Wherever a method is named below, the value is a machine-learned estimate of what it would give, not a calculation or measurement. Some random noise has been added.

Applied to Ru(0001)/MoO2(100) (tugarinovite structure) with 9.7e14 atoms/cm² of F between film and substrate (remark: not checked against measurements), ML-predicted r2SCAN gives the relaxed work of separation as 1.0 J/m2.
We report the ML-predicted HSE06 binding energy (drop in energy from two distant neutral defects to one neutral pair) for Se substituting for C and an extra Pd atom between lattice sites on neighbouring sites in 4H-SiC as about 1.4 eV.
Question: For the Co interstitial at the junction of amorphous Al0.6Ti0.4O1.7 and Si(001) (remark: an idealized interface; a learned potential made the glass), what is the segregation energy (final minus initial energy as the dopant leaves the semiconductor interior for the best interface site) in ML-predicted r2SCAN? Answer: -0.5 eV.
Within ML-predicted HSE06, the pair binding energy for a complex of one Ag atom in place of a host Ti atom and interstitial Hf at nearest-neighbour separation in TiO2 (I41/amd) (remark: all defects neutral) comes to 6.8 eV.
Our ML-predicted HSE06 estimate of the neutral-pair binding energy (positive when the pair is more stable than its separate neutral parts) for In2O3 containing H at a site normally held by O and substitutional Ta on the In site as nearest neighbours is -0.5 eV.
The interstitial detachment energy (cost of moving the added interstitial far from the cluster, all species neutral) for one Zn atom in an interstitial position bound to a dopant-vacancy complex of composition TeV in germanium, according to ML-predicted HSE06, is about 3.5 eV.
Here the defect-pair binding energy (all species neutral, positive for attraction) for the nearest-neighbour configuration of the La-on-Ge substitution and substitutional Sc on the Ge site in SiGe, ordered as zinc blende (the real alloy is random) is given by ML-predicted HSE06 as 1.8 eV.
For reference, the ML-predicted HSE06 defect-pair binding energy (all species neutral, positive for attraction) for the nearest-neighbour configuration of interstitial Au and substitutional Pd in Ge is 1.5 eV.
Going by ML-predicted HSE06, the stepwise interstitial binding energy for the complex formed when an extra Ta atom between lattice sites joins the vacancy-centred GeV cluster in Si (remark: all defects neutral) should be 3.26 eV.
For reference, the ML-predicted HSE06 defect-defect binding energy for a pair of adjacent defects in monolayer MoSe2 comprising Ti occupying one Mo site and substitutional Hf on the Mo site (remark: all defects neutral) is 0.9 eV.
We consider one Mg atom in place of a host Si atom in the interfacial region of ZrGe/Si(001) (remark: an idealized interface), for which the ML-predicted r2SCAN dopant segregation energy is -2.70 eV.
Question: For the nearest-neighbour pair of the O adatom and an adsorbed Fe atom in monolayer MoS2 (remark: all defects neutral), what is the pair binding energy in ML-predicted HSE06? Answer: 3.1 eV.
